Machine-learning estimates, not calculations

{"formula": "BaNb4O6(001) [P4/mmm]/SnF3(100) [Fm-3m] interface", "xc": "ML-estimated r2SCAN+rVV10", "remark": "this method failed a lab check: work of separation", "ideal work of separation (W_sep) [J/m2]": 1}
{"formula": "MoSi2(001) [I4/mmm]/YB2(11-20) [P6/mmm] interface", "xc": "ML-estimated r2SCAN+rVV10", "ideal work of separation (W_sep) [J/m2]": 2.9}
{"formula": "MnTiO3(01-12) [R-3]/CdCN2(01-12) [R-3m] interface", "xc": "ML-estimated r2SCAN+rVV10", "ideal work of separation (W_sep) [J/m2]": 1}
{"formula": "SnS2(0001) [P-3m1]/GeO2(110) [P42/mnm] interface", "xc": "ML-estimated r2SCAN+rVV10", "ideal work of separation (W_sep) [J/m2]": 0.2}
{"formula": "Ta2GaC(0001) [P63/mmc]/K3Bi(10-10) [P63/mmc] interface", "xc": "ML-estimated r2SCAN+rVV10", "remark": "this method failed a lab check: work of separation", "ideal work of separation (W_sep) [J/m2]": 1.2}
{"formula": "Fm-3m HfB12(100) on P-1 HfZrO4(001) [baddeleyite (001)]", "xc": "ML-estimated r2SCAN+rVV10", "remark": "this method failed a lab check: work of separation", "ideal work of separation (W_sep) [J/m2]": 2.5}
{"formula": "Pm-3m ErMg(100) on P63mc Ru7B3(10-10)", "xc": "ML-estimated r2SCAN+rVV10", "ideal work of separation (W_sep) [J/m2]": 4.5}
{"formula": "ScNi2(110) [Fd-3m]/ScPd3(110) [Pm-3m] interface", "xc": "ML-estimated r2SCAN+rVV10", "ideal work of separation (W_sep) [J/m2]": 4.3}
{"formula": "Pnma PtGe(011) on Fm-3m Au(110)", "xc": "ML-estimated r2SCAN+rVV10", "ideal work of separation (W_sep) [J/m2]": 2.1}
{"formula": "NiAl(110) [Pm-3m]/CoGe2(110) [Cmce] interface", "xc": "ML-estimated r2SCAN+rVV10", "ideal work of separation (W_sep) [J/m2]": 2.7}
{"formula": "PbBr2(100) [Pnma]/K2UO4(001) [I4/mmm] interface", "xc": "ML-estimated r2SCAN+rVV10", "ideal work of separation (W_sep) [J/m2]": 0.3}
{"formula": "Zr(10-10) [P63/mmc]/GdSb(100) [Fm-3m] interface", "xc": "ML-estimated r2SCAN+rVV10", "ideal work of separation (W_sep) [J/m2]": 2.6}
{"formula": "HfH2(112) [I4/mmm]/YbSi2(10-11) [P6/mmm] interface", "xc": "ML-estimated r2SCAN+rVV10", "ideal work of separation (W_sep) [J/m2]": 1.8}
{"formula": "LaCuO3(01-12) [R-3c]/ZrSi(010) [Cmcm] interface", "xc": "ML-estimated r2SCAN+rVV10", "ideal work of separation (W_sep) [J/m2]": 5.7}
{"formula": "Pm-3m YZn(100) on P-3m1 PtS2(0001)", "xc": "ML-estimated r2SCAN+rVV10", "remark": "this method failed a lab check: work of separation", "ideal work of separation (W_sep) [J/m2]": 3}
{"formula": "V3B4(110) [Immm]/FeCo(110) [Pm-3m] interface", "xc": "ML-estimated r2SCAN+rVV10", "ideal work of separation (W_sep) [J/m2]": 4.5}
{"formula": "LaSn3(100) [Pm-3m]/Nb3Al2C(100) [P4132] interface", "xc": "ML-estimated r2SCAN+rVV10", "ideal work of separation (W_sep) [J/m2]": 2.7}
{"formula": "I41md TaAs(101) on Pnma BiCuS2(001)", "xc": "ML-estimated r2SCAN+rVV10", "remark": "this method failed a lab check: work of separation", "ideal work of separation (W_sep) [J/m2]": 1.4}
{"formula": "V3Sn(110) [Pm-3n]/NbSe3(001) [P21/m] interface", "xc": "ML-estimated r2SCAN+rVV10", "ideal work of separation (W_sep) [J/m2]": 3.7}
{"formula": "MoP(0001) [P-6m2]/NdB6(111) [Pm-3m] interface", "xc": "ML-estimated r2SCAN+rVV10", "ideal work of separation (W_sep) [J/m2]": 3.6}
{"formula": "BaTe(100) [Fm-3m]/ZnGa2Se4(001) [I-4] interface", "xc": "ML-estimated r2SCAN+rVV10", "ideal work of separation (W_sep) [J/m2]": 0.8}
{"formula": "P63/mmc TiSe(10-10) on Fm-3m LuS(100)", "xc": "ML-estimated r2SCAN+rVV10", "ideal work of separation (W_sep) [J/m2]": 0.8}
{"formula": "Y2BiO2(001) [I4/mmm]/TiAl3(001) [I4/mmm] interface", "xc": "ML-estimated r2SCAN+rVV10", "ideal work of separation (W_sep) [J/m2]": 2.7}
{"formula": "Fm-3m TbAs(100) on Fm-3m NaI(100)", "xc": "ML-estimated r2SCAN+rVV10", "remark": "this method failed a lab check: work of separation", "ideal work of separation (W_sep) [J/m2]": 0.3}
{"formula": "Pd4S(110) [P-421c]/BaNiO3(10-10) [P63/mmc] interface", "xc": "ML-estimated r2SCAN+rVV10", "remark": "this method failed a lab check: work of separation", "ideal work of separation (W_sep) [J/m2]": 1.3}
{"formula": "Ag(111)/CrB-type NbB(010) interface", "xc": "ML-estimated r2SCAN+rVV10", "remark": "this method has passed no lab check, and failed one on pairs that react", "separation work [J/m2]": 2.8}
{"formula": "PdCoO2(01-15) [R-3m]/ZnGeO3(0001) [R-3] interface", "xc": "ML-estimated r2SCAN+rVV10", "remark": "this method failed a lab check: work of separation", "ideal work of separation (W_sep) [J/m2]": 1.2}
{"formula": "Pt3Sn(111)/rhombohedral oxyfluoride-type YOF(0001) interface", "xc": "ML-estimated r2SCAN+rVV10", "remark": "this method failed a lab check: a work of adhesion's change between two substrates", "separation work [J/m2]": 0.5}
{"formula": "Bi2SiO5(100) [Cmc21]/RbO(011) [Immm] interface", "xc": "ML-estimated r2SCAN+rVV10", "ideal work of separation (W_sep) [J/m2]": 0.4}
{"formula": "Sc3InN(110) [Pm-3m]/LaPb3(110) [Pm-3m] interface", "xc": "ML-estimated r2SCAN+rVV10", "ideal work of separation (W_sep) [J/m2]": 1.7}
{"formula": "IrGe(101) [Pnma]/Pt(110) [Fm-3m] interface", "xc": "ML-estimated r2SCAN+rVV10", "ideal work of separation (W_sep) [J/m2]": 3.7}
{"formula": "Pnma CaSnO3(001) on Pnma NdRhO3(001)", "xc": "ML-estimated r2SCAN+rVV10", "ideal work of separation (W_sep) [J/m2]": 3.1}